formula	space group	system	theory	remark	result
Ru(0001) coating on CaTiO3(100)	-	-	ML-r²SCAN+rVV10	this method failed a lab check	work of separation 1.4 J/m²
InIr deposited on a-Al2O3	-	-	ML-DFT (r2SCAN)	a learned potential made the glass; this method failed a lab check	effective work function 4.2 eV
Al0.5625Ga0.4375As0.9375Sb0.0625/InP heterojunction on a (001) Al0.25Ga0.75As substrate	-	-	ML-HSE06+SOC	this method failed a lab check	hole barrier from the first layer into the second 0.1 eV
InPb3	R-3m	-	ML-DFT (r2SCAN)	-	shear modulus 8 GPa
Ba4Ho3ScSe10	P1	(111) surface	an ML model of the study of adsorption in HSE06+D4 (starting from r²SCAN's structures)	-	adsorption energy of CO by HSE06+D4 -0.6 eV
Sr6N3Cl2F	P-3m1	-	ML-DFT (r2SCAN)	-	mean electron effective mass 0.5 electron masses
Cmc21 SrBi2Ta2O9(100) on I-42m Cu2CdSiTe4(001)	-	-	ML-r²SCAN+rVV10	this method failed a lab check	work of separation 0.6 J/m²
Mo(110) coating on corundum-type In2O3(0001)	-	-	ML-r²SCAN+rVV10	this method failed a lab check	work of separation 1.9 J/m²
crystalline Nb3YN4 deposited on a-Al2O3	-	-	ML-DFT (r2SCAN)	a learned potential made the glass; this method failed a lab check	effective work function 3.7 eV
Cu4B6O12Se	I-43m	(100) surface, from the bulk band edges	ML-hybrid DFT (HSE06)	-	ionization potential 8.2 eV
monoclinic Zn2V2O7(111)/rhombohedral Ba2BiSbO6(11-20) stack	-	-	ML-r²SCAN+rVV10 with HSE06 band edges	-	valence offset (film less substrate) -1.7 eV
LaSbO4	P2_1/c	-	ML-hybrid DFT (HSE06)	-	formation energy -2.4 eV per atom
Ga4TiO8	C2/m	-	ML-DFT (r2SCAN)	-	estimated band gap 3.0 eV
M'-GdTaO4(010)/trigonal GaPO4(0001) stack	-	-	ML-r²SCAN+rVV10 with HSE06 band edges	4f levels left out	valence offset (film less substrate) 0.4 eV
YbCo5Si2(103) surface	Immm	-	ML-RPBE	-	adsorption energy of H by RPBE -0.6 eV
Cs5AcCe2HfSc2Se12(31-1) surface	C2/m	-	ML-r²SCAN+rVV10	-	ionization potential 2.9 eV
Sr3Mo2O7	C2/c	-	ML-hybrid DFT (HSE06)	-	electronic permittivity 5.6
Na2Ra2O3	R-3m	-	ML-r²SCAN+rVV10	-	bulk modulus 60 GPa
BaAl2Te4(101) surface	P2/m	-	ML-r²SCAN+rVV10	-	ionization potential 5.5 eV
tetragonal Ba2ZnN2(101)/tetragonal CuGaSe2(110) stack	-	-	ML-r²SCAN+rVV10 with HSE06 band edges	-	valence offset (film less substrate) 0.7 eV
ML PdS2 contacted by Ni(111)	-	-	ML-r²SCAN+rVV10 with HSE06 band edges	this method failed a lab check	electron barrier 0.8 eV
amorphous Si56La26Ta18 oxide	-	-	ML-r²SCAN+rVV10	a learned potential made the glass	Young's modulus 70 GPa
crystalline HfTiC2 on amorphous HfSiO4	-	-	ML-DFT (r2SCAN)	a learned potential made the glass; this method failed a lab check	effective work function 4.9 eV
Ag3NbS4	P1	-	ML-DFT (r2SCAN)	-	electronic permittivity by r2SCAN 6.3
ZrNb2Mo(110) surface	P4/mmm	-	ML-RPBE	-	adsorption energy of H by RPBE -0.9 eV
Sc4SbBr6	Pbam	-	ML-r²SCAN+rVV10	-	formation energy -1.7 eV per atom
rhombohedral BaGeF6(11-20) covered by trigonal SiTe2(0001)	-	-	ML-r²SCAN+rVV10 with HSE06 band edges	this method failed a lab check	electron barrier 2.9 eV
ordered Cs0.25K0.5Li0.25Ge0.5Si0.5	P2_12_12_1	-	ML-r²SCANh	-	formation energy -0.2 eV per atom
amorphous Ba59Hf29Mo12 oxide	-	-	ML-r²SCAN with HSE06's shift	a learned potential made the glass; this method failed a lab check	estimated Tauc gap 4.3 eV
zirconium in aluminum at 700 K	-	-	ML-DFT (r2SCAN)	-	free energy of segregation to grain boundaries -0.4 eV
sulfur in aluminum at 450 K	-	-	ML-DFT (r2SCAN)	-	free energy of segregation to grain boundaries -1.1 eV
cubic MgRh2O4(100) covered by cubic Ir(110)	-	-	ML-r²SCAN+rVV10 with HSE06 band edges	this method failed a lab check	electron barrier 1.8 eV